ML estimates for real and hypothetical materials (not calculations):

W on V's site in HfV2O7 (Pa-3) was studied in ML-DD-RSH-CAM (remark: further charges may be stable), where its (0/+1) charge transition level above the VBM equals 4.3 eV.
Within ML-hybrid DFT (HSE06), Sn₅H₁₅C₁₀Br₃O₆ (Fdd2, #43) is found to have an estimated energy gap of 3.7 eV.
Within ML-r²SCAN+rVV10 with HSE06 band edges, 1L-HfS₂/Ru (112̄0) (remark: this method failed a lab check) is found to have a barrier height Φ_Bn of 0.6 eV.
Within ML-hybrid DFT (HSE06), MgTeP₂ (Pbam, #55) is found to have an estimated energy gap of 1.2 eV.
A neutral La vacancy in La4Co2Ag (Cmcm) (La-rich) was studied in ML-DFT (r2SCAN), where its formation energy E_f equals 1.7 eV.
the In (101)/ScAl₂ (112̄0) [P6/mmm] interface, coincidence cell 3 was studied in ML-r²SCAN+rVV10 (remark: this method failed a lab check), where its work of separation per unit area equals 1.6 J/m².
Zn3Al2Te6 (C2) was studied in ML-DFT (r2SCAN), where its shear elastic modulus equals 23 GPa.
Within ML-r²SCAN+rVV10, Ag₃Al (Fm3̄m, #225) is found to have a plasma energy of 8.8 eV.
Within ML-DFT (PBEsol), Nb₃Ag(001) (C2/m, #12) is found to have a work function φ of 4.1 eV.
amorphous Al₀.₇Sn₀.₃O₁.₂N₀.₃ deposited on GaN was studied in ML-r²SCAN with hybrid band edges (remark: a learned potential made the glass; this method failed a lab check), where its electron barrier height equals 0.3 eV.
Within ML-HSE06 + spin-orbit coupling, the Al₀.₀₆₂₅In₀.₉₃₇₅P₀.₆₈₇₅Sb₀.₃₁₂₅/InAlP (93.75% In) heterojunction, coherently strained to (001)-oriented In₀.₃₇₅Ga₀.₆₂₅As (remark: this method failed a lab check) is found to have a conduction-band offset (In₀.₉₃₇₅Al₀.₀₆₂₅P minus Al₀.₀₆₂₅In₀.₉₃₇₅P₀.₆₈₇₅Sb₀.₃₁₂₅) of 0.0 eV.
Within ML-DFT (r2SCAN), Rb₂Zn₅As₄ (Cmcm, #63) (remark: without LO-TO splitting) is found to have a highest Γ-point phonon frequency of 241 cm⁻¹.
CsBa₃SnGe₈(101̄4) (R3, #146) (from the bulk band edges) was studied in ML-hybrid DFT (HSE06), where its valence band maximum below the vacuum level equals 3.3 eV.
Within ML-r²SCAN+rVV10, KMg₂(SO₃)₂(OH)·H₂O (P1̄, #2) is found to have a hole effective mass m_h* of 7 m0.
Cu₇O₂(AsO₆)(AsO₄) (Imma, #74) was studied in ML-hybrid DFT (HSE06), where its estimated energy gap equals 2.9 eV.
Within ML-r²SCAN+rVV10, the (010) surface of La4Ni3Te (Cmcm) is found to have a work function φ of 3.4 eV.
Within ML-DFT (r2SCAN), a dilute Ni solute in Ru (P63/mmc) is found to have an impurity solution energy relative to its pure element of 0.5 eV.
TiNi₄Al₅ (P4/mmm, #123) was studied in ML-DFT (r2SCAN), where its plasma energy equals 4.6 eV.
Within ML-DFT (r2SCAN), Sr2AgInSb2H2 (P-4m2) is found to have a shear elastic modulus of 22 GPa.
monolayer MoSSe (Se side down) on RhTe2 was studied in ML-r²SCAN+rVV10, where its unrelaxed work of separation W_sep equals 0.3 J/m².
The interchange of one Ir atom and one As atom in La₁₃Fe₂AsIrPd₄ (I4₁md, #109) (charge: 0) was studied in ML-DFT (r2SCAN), where its defect formation energy E_form of a closely spaced antisite pair equals 0.0 eV.
Within ML-DFT (r2SCAN), MnTa₂O₄ (Pnma, #62) is found to have a shear elastic modulus of 84 GPa.
PuRhTl (P6̄2m, #189) was studied in ML-DFT (r2SCAN), where its shear elastic modulus equals 30 GPa.
Within ML-r²SCAN+rVV10, Ga₀.₈₆In₀.₁₄O₁.₅ glass (remark: a learned potential made the glass) is found to have a formation energy of -2.0 eV per atom.
Within ML-DFT (r2SCAN), Th₆P(111) (Pmma, #51) is found to have a surface energy of 1.2 J/m².
The (111) surface of BaCu2S2 (P21/c) was studied in ML-DFT (r2SCAN), where its valence band maximum below the vacuum level equals 3.9 eV.
Within ML-DFT (r2SCAN), Cs2BiSb (P212121) is found to have a B_0 of 10 GPa.
Within ML-r²SCAN+rVV10, amorphous Zn61In23Ti16 oxide (remark: a learned potential made the glass) is found to have a formation energy of -2.0 eV per atom.
Within ML-r²SCAN+rVV10, Si-terminated A15-type V₃Si (111) covered by RuAl (110) (remark: this method failed a lab check) is found to have an interface separation energy of 4.1 J/m².
Within ML-DFT (r2SCAN), a stack with a mixed oxide of gadolinium (75%) and neodymium (25%) between amorphous SiO₂ and amorphous HfO₂ (remark: a learned potential made the glass; this method failed a lab check; the HfO2 is largely crystalline) is found to have a threshold-voltage change (ΔV_TH) of -0.48 V.
The (10-12) surface of Mg2IrSi (P63/mmc) was studied in ML-DFT (r2SCAN), where its work function φ equals 3.9 eV.
Y₂AuGa (P4/mmm, #123) was studied in ML-DFT (r2SCAN), where its formation energy equals -0.8 eV per atom.